These calculated values have been blurred a little, so none is exact.

When a W(Hf)-C(O) pair in monoclinic HfO2 (No. 14) (remark: C_O–W_Hf can rearrange into a lower defect) is treated with approximate HSE06, the (2-/1-) CTL below the CBM is about 0.74 eV.
The short answer is that the approximate r2SCAN upper-bound migration barrier for 3D percolation for Sn migration by the vacancy mechanism in HfO2 (Pca21, polar orthorhombic, on Hf's site, paired with a vacancy of Hf, charge -4) (remark: The r2SCAN search in the smaller supercell gave a path whose top lies 0.5 eV above this path's highest saddle in that same cell; The r2SCAN search in 96 sites also met a path whose top is at only about 2.2 eV) is about 3.9 eV.
Applied to CuZn(110) on TiO2(110) (rutile structure) (remark: this method failed a lab check: a work of adhesion's change between two substrates), approximate r²SCAN+rVV10 gives the interfacial cleavage energy as 0.7 J m⁻².
Checked the approximate HSE06 + spin-orbit coupling conduction-band edge of GaSb above that of In0.125Ga0.875Sb for the Ga0.875In0.125Sb/GaSb heterojunction, strained to GaSb (001) and got about -0.14 eV.
Using approximate r2SCAN, we find that the (2-/0) CTL above the VBM for a Ge(Y)-Ge(Y) pair in C-type Y2O3 is about 2.8 eV.
